ML estimates (not first-principles results).

- Ba5AgAl2 (space group I4/mcm): ML-r2SCAN meta-GGA ħω_p,min 1.38 eV
- Sm2Ag2Pb (space group P4/mbm): ML-r2SCAN meta-GGA ħω_p,min 2.79 eV
- ScZr2NiOs2Ga3 (space group P31m): ML-r2SCAN meta-GGA ħω_p,min 2.19 eV
- SrGaSc2 (space group C2/c): ML-r2SCAN meta-GGA ħω_p,min 1.02 eV